A fitted model's guesses (not calculations):

Task: estimate the ML-DFT-r2SCAN result for Ir4Ta3Zn in P4/mmm.
Answer: compression modulus 281 GPa